Machine-learning estimates, not calculations

hexagonal GaS(0001) with a cubic MgAu(110) overlayer was studied in estimated r²SCAN+rVV10 (remark: this method failed a lab check: work of separation), where its work of separation equals 0.42 J m⁻². Within estimated r²SCAN+rVV10, hexagonal NbN(10-12) with a rock-salt TbAs(100) overlayer is found to have a work of separation of 2.65 J m⁻². rhombohedral Ge4As2Te7(0001) with an orthorhombic PtSi(101) overlayer was studied in estimated r²SCAN+rVV10 (remark: this method failed a lab check: work of separation), where its work of separation equals 1.05 J m⁻². trigonal Ag2F(10-10) with an orthorhombic Cr3C2(100) overlayer was studied in estimated r²SCAN+rVV10, where its work of separation equals 2.77 J m⁻². P63/mmc Ti3Al(20-21) on Pnnm Pd2B(101) was studied in estimated r²SCAN+rVV10, where its work of separation equals 4.13 J m⁻². Within estimated r²SCAN+rVV10, CsCl-type LiTl(100) with a fcc Th(100) overlayer is found to have a work of separation of 2.24 J m⁻². rhombohedral RbHoSe2(10-14) with a tetragonal Pd4Se(100) overlayer was studied in estimated r²SCAN+rVV10 (remark: this method failed a lab check: work of separation), where its work of separation equals 1.31 J m⁻². Within estimated r²SCAN+rVV10, cubic NaCl(100) with a hexagonal Ti(10-11) overlayer (remark: this method failed a lab check: work of separation) is found to have a work of separation of 0.59 J m⁻². rhombohedral Bi(0001) with a hexagonal TiB2(0001) overlayer was studied in estimated r²SCAN+rVV10, where its work of separation equals 2 J m⁻². Within estimated r²SCAN+rVV10, orthorhombic Ta3N5(001) with a monoclinic Hf2Te(100) overlayer (remark: this method failed a lab check: work of separation) is found to have a work of separation of 2.49 J m⁻². tetragonal BaO2(110) with an orthorhombic Gd3GaO6(110) overlayer was studied in estimated r²SCAN+rVV10, where its work of separation equals 0.98 J m⁻². cubic ZrIr3(111) with a cubic YH2(111) overlayer was studied in estimated r²SCAN+rVV10, where its work of separation equals 2.79 J m⁻². Within estimated r²SCAN+rVV10, Cmcm TaB(010) on P63/mmc Zr(0001) is found to have a work of separation of 5.07 J m⁻². Within estimated r²SCAN+rVV10, Fm-3m LaMg3(111) on Fm-3m Ir(110) is found to have a work of separation of 4.45 J m⁻². Within estimated r²SCAN+rVV10, hexagonal LiPd(10-10) with a CrB-type TaB(001) overlayer is found to have a work of separation of 3.82 J m⁻². Within estimated r²SCAN+rVV10, orthorhombic YGe3(010) with a hexagonal YCu5(10-10) overlayer is found to have a work of separation of 3.03 J m⁻².